Task: estimate the ML-DFT-r2SCAN result for Y2Mg2O5 (yttrium magnesium oxide) (R-3m, rhombohedral).
Answer: electron band mass 0.58 mₑ

Q: What does ML-DFT-r2SCAN give for a (100) slab of intermetallic BaPd3Fe2 (C2/m, monoclinic)?
A: The energy of adsorption of OOH (r²SCAN meta-GGA) is 1.76 eV.

Q: What does ML-DFT-HSE06 give for a (10-10) slab of GaAs (gallium(III) arsenide) (P63mc, hexagonal) (from the bulk band edges)?
A: The IP is 5.18 eV.

Task: estimate the ML-r2SCAN+rVV10 with HSE06 band edges result for the cubic RbBr(100)/tetragonal CuGaSe2(110) heterojunction.
Answer: hole barrier from RbBr into CuGaSe2 -1.95 eV

Q: What does ML-DFT-r2SCAN give for Li4CaIn3CO8F3 (P21/c, monoclinic)?
A: The mh* is 5.3 mₑ.

Task: estimate the ML-DFT-r2SCAN result for KNaSO3 (P-1) (remark: without LO-TO splitting).
Answer: highest optical phonon frequency at Γ 1011 1/cm

Q: What does ML-DFT-HSE06 give for a Mg-on-Al antisite (Mg_Al) in Mg3Al2Ti3O12 (magnesium aluminum titanium oxide) (Ia-3d, cubic) (remark: further charges may be stable)?
A: The (1−/0) charge transition level above the VBM is 0.64 eV.

Q: What does ML-DFT-r2SCAN give for amorphous 64.9ZnO–23Al2O3–12.2Ga2O3 (mol%) (remark: a learned potential made the glass)?
A: The DC dielectric constant is 10.6.